Estimates, from a fitted model

# ML-estimated band gap [eV]
Ag2PtO2 | 0.43
Cs2CuI2Cl2 | 1.70
CdTi2S5 | 0.95
Pr0.6Nd1.4Se3 | 1.58
Sr3S3O10 | 7.31
InSb2S0.8Se3.2Br | 1.51
CsTi0.59W1.41O6 | 3.33
Cd0.19Zn0.81O | 2.76